Machine-learning estimates, not calculations

crystal  symmetry  case  functional  remark  result
4H-SiC  -  (C<sub>i</sub> + K<sub>i</sub>) complex  estimated HSE06  -  binding energy (positive if they attract) (C_i(+2) + K_i(+1) → C_i–K_i(+3)) -0.68 eV
monoclinic HfO2  P21/c  Be on Hf's site next to Hf on O's site  ML-HSE06  shallow levels aren't counted  transition level above valence band (-1/-2) 4.49 eV